{"compound": "BP", "space_group": "P2/m, monoclinic", "system": "vacancy-mediated B self-diffusion, path: the easiest", "method": "ML-r2SCAN on a learned potential's paths", "migration barrier [eV]": 2.98}
{"compound": "Zn0.25Cd0.75S0.5Se0.5/GaAs0.6875Sb0.3125 heterojunction (substrate: Zn0.5625Cd0.4375Se(001))", "method": "ML-HSE06 + spin-orbit coupling", "remark": "this method failed a lab check", "hole barrier from the first layer into the second [eV]": -1.39}
{"compound": "Ag2Ti2Sb2O", "space_group": "I4/mmm, tetragonal", "method": "ML-DFT (r2SCAN)", "formation energy [eV per atom]": -0.87}
{"compound": "C2/m Ta2Te3(20-1) on P-3m1 CaZn2P2(0001)", "method": "ML-r2SCAN+rVV10 with HSE06 band edges", "remark": "this method failed a lab check", "electron barrier [eV]": 1.48}
{"compound": "a-Al6C84H10 (2.909 g/cm3)", "method": "ML-r2SCAN+rVV10", "remark": "a learned potential made the glass", "formation energy [eV/atom]": 0.52}
{"compound": "Li2PbGeS4", "space_group": "I-42m, tetragonal", "method": "ML-optB86b-vdW", "formation energy [eV per atom]": -0.89}
{"compound": "AlP/In0.4375Al0.125Ga0.4375As heterojunction (substrate: Al0.25Ga0.75P(001))", "method": "ML-HSE06 + spin-orbit coupling", "remark": "this method failed a lab check", "electron barrier from the first layer into the second [eV]": 0.14}
{"compound": "β-In0.25Ga1.75O3/β-Al1.5In0.5O3 heterojunction (substrate: β-Al0.25In0.25Ga1.5O3(001))", "method": "an ML model of a dielectric-dependent hybrid + spin-orbit coupling", "remark": "this method failed a lab check", "electron barrier from the first layer into the second [eV]": 0.94}
{"compound": "Hf3Si2 on β-Ga2O3(100)", "method": "ML-r2SCAN with HSE06 band edges", "remark": "this method failed a lab check", "electron barrier [eV]": 0.11}
{"compound": "a-As6Sb17Te29S48", "method": "ML-r2SCAN+D3", "remark": "a learned potential made the glass", "predicted gap without tail states [eV]": 1.15}
{"compound": "CdBr", "space_group": "P63/mmc, hexagonal", "system": "temperature: 300", "method": "ML-r2SCAN+rVV10", "mean lattice thermal conductivity with one isotope of each element at 300 K by the Boltzmann equation in r2SCAN [W/(m K)]": 1.19}
{"compound": "amorphous Nb79Y21 oxide", "method": "ML-r2SCAN+rVV10", "remark": "a learned potential made the glass", "density [g/cm³]": 4.60}
{"compound": "amorphous 61.1ZrO2·29.2Al2O3·9.7B2O3", "method": "ML-r2SCAN+rVV10", "remark": "a learned potential made the glass", "Young's modulus [GPa]": 134}
{"compound": "Cr2SbO3", "space_group": "Pm, monoclinic", "method": "ML-DFT (r2SCAN)", "formation energy [eV per atom]": -1.79}
{"compound": "HgZn2S3", "space_group": "Fdd2, orthorhombic", "system": "mercury–zinc anti-site defect pair, charge: 0", "method": "ML-DFT (r2SCAN)", "energy to exchange two nearby atoms [eV]": 0.04}
{"compound": "amorphous Si89Rh11 oxynitride with 8% N", "method": "ML-hybrid DFT (HSE06)", "remark": "a learned potential made the glass", "predicted gap with tail states [eV]": 4.28}